According to ML-HSE06 with spin–orbit coupling, Zn0.125Cd0.5Mg0.375S0.4375Se0.5625/Al0.4375In0.5625As (substrate: GaAs0.5Sb0.5(001)) (remark: this method failed a lab check) has a valence band lineup (Zn0.125Cd0.5Mg0.375S0.4375Se0.5625 measured from In0.5625Al0.4375As) of -1.2 eV.